Rough figures, taken from calculations and perturbed at random

| compound | space group | system | functional | remark | result |
|---|---|---|---|---|---|
| corundum (Al2O3) | - | O vacancy defect paired with a La substitutional on Al | approximate hybrid DFT (HSE06) | - | pair binding energy ((La_Al-Vac_O)²⁻ from La_Al⁰ + Vac_O²⁻, isolated defects minus complex) 2.14 eV |
| monoclinic HfO2 | - | Li interstitial defect paired with a Sr substitutional on Hf | approximate hybrid DFT (HSE06) | the host may rearrange around Sr_Hf–Li_i(+1); the host may rearrange around Sr_Hf(0) | pair binding energy ((Sr_Hf-Li_i)⁺ from Sr_Hf⁰ + Li_i⁺, isolated defects minus complex) 0.15 eV |
| α-quartz SiO2 | - | S substitutional on O paired with a C substitutional on O | approximate hybrid DFT (HSE06) | C_O–S_O(-1) has rearranged away from the named sites | E(-/0) - E_VBM 4.41 eV |
| hexagonal GaN | - | F interstitial defect paired with a Sc substitutional on Ga | approximate hybrid DFT (HSE06) | Sc_Ga–F_i(+1) can rearrange into a lower defect; Sc_Ga–F_i can rearrange into a lower defect; the host may rearrange around Sc_Ga–F_i(+1); F_i can rearrange into a lower defect | pair binding energy (p-type limit, EF = Ev, isolated defects minus complex) 0.36 eV |
| SiC | P63mc | vanadium migration by the interstitial mechanism, 4H, charge +2, unpaired electrons: 3 | approximate hybrid DFT (HSE06) | - | Em in the (0 0 1) plane 3.12 eV |
| β-Si3N4 | - | H interstitial defect paired with a P substitutional on Si | approximate hybrid DFT (HSE06) | - | E(2-/0) - E_VBM 3.83 eV |